Estimated by a model fitted to DFT

polar orthorhombic HfO2, Sc on Hf's site next to interstitial N by estimated HSE06 => neutral complex dissociation energy 2.27 eV
3C-SiC, nearest-neighbor pair of an In atom occupying a Si site and I in place of one Si atom by ML-predicted HSE06 (remark: shallow levels aren't counted) => +2/+1 ionization level above the VBM 1.29 eV